Estimated by a model fitted to DFT

[estimated r²SCAN+rVV10] Pmmn RuB2(110) on Fm-3m Na2O(110) (remark: this method failed a lab check: work of separation): work of separation = 2.48 J/m²
[estimated r²SCAN+rVV10] ZrH2(101)/La2BiO2(103): work of separation = 1.15 J/m²
[estimated r²SCAN+rVV10] CaTiO3(100)/TiO2(101) [I4_1/amd]: work of separation = 1.36 J/m²
[estimated r²SCAN+rVV10] Ni2In3(0001)/TmIn3(111): work of separation = 1.61 J/m²
[estimated r²SCAN+rVV10] NiGe(011)/Pt2Ge(10-10): work of separation = 2.6 J/m²
[estimated r²SCAN+rVV10] SnO(001)/Cu(111) interface (remark: this method failed a lab check: a work of adhesion's change between two substrates): work of separation = 1.31 J/m²
[estimated r²SCAN+rVV10] P3121 IrGe4(0001) on P-3m1 CaMg2N2(0001) (remark: this method failed a lab check: work of separation): work of separation = 1.67 J/m²
[estimated r²SCAN+rVV10] TaN(10-10) [P-6m2]/CuTe(001): work of separation = 0.37 J/m²
[estimated r²SCAN+rVV10] Re(10-11)/Cs2S(101) (remark: this method failed a lab check: work of separation): work of separation = 0.71 J/m²
[estimated r²SCAN+rVV10] CoB(001)/ZrSiSe(001): work of separation = 1.25 J/m²
[estimated r²SCAN+rVV10] Ru5Si3(010)/Sr2Sn(100) (remark: this method failed a lab check: work of separation): work of separation = 1.92 J/m²
[estimated r²SCAN+rVV10] V3Sb(110)/TiSi2(010) [Fddd]: work of separation = 5.13 J/m²